Rough figures, taken from calculations and perturbed at random

approximate HSE06 gives B on Si's site next to Mg on Si's site in alpha-quartz SiO2 [P3221] a (1-/0) charge transition level below the CBM of 4.75 eV.
approximate HSE06 gives a N–Mg defect pair (N(O)–Mg(Ti)) in anatase TiO2 [I4_1/amd, tetragonal] (remark: Mg_Ti–N_O(+5) has rearranged away from the named sites; Mg_Ti–N_O(+5) may not be converged) a (2+/5+) charge transition level below the CBM of 1.34 eV.
approximate HSE06 gives N on O's site next to Sr on Hf's site in monoclinic HfO2 [P21/c] (remark: N_O–Sr_Hf(0) has rearranged away from the named sites; the host may rearrange around N_O–Sr_Hf(0)) a (0/2+) charge transition level below the CBM of 3.58 eV.
approximate HSE06 gives a Mg–Mg defect pair (Mg(Al)–Mg(Al)) in theta-Al2O3 [C2/m, monoclinic] a (1-/0) charge transition level below the CBM of 5.92 eV.
approximate HSE06 predicts that a vacancy–Mg defect pair (Vac(Al)–Mg(Al)) in rhombohedral perovskite LaAlO3 has a (4-/2-) charge transition level below the CBM of 4 eV.
approximate HSE06 predicts that As on Ga's site next to N on As's site in zinc-blende GaAs [F-43m] (remark: at or just beyond a band edge in HSE06) has a (0/1+) charge transition level below the CBM of 1.84 eV.
approximate HSE06 gives a Sc–C defect pair (Sc(Zr)–C(O)) in monoclinic ZrO2 (remark: C_O–Sc_Zr(+3) has rearranged away from the named sites) a (1+/3+) charge transition level below the CBM of 1.83 eV.
approximate HSE06 predicts that a H–Zn defect pair (H(i)–Zn(Si)) in diamond cubic Si [Fd-3m, cubic] has a (1-/0) charge transition level below the CBM of 0.79 eV.
approximate HSE06 gives substitutional Be on the Ga site (Be(Ga)) in beta-Ga2O3 [C2/m, monoclinic] a (1-/0) charge transition level below the CBM of 2.72 eV.
approximate HSE06 predicts that a vacancy–Mg defect pair (Vac(C)–Mg(Si)) in 4H-SiC has a (2-/1-) charge transition level below the CBM of -0.34 eV.
approximate HSE06 predicts that a Zr–Ti defect pair (Zr(Al)–Ti(Al)) in 2H-AlN has a (1-/0) charge transition level below the CBM of 1.02 eV.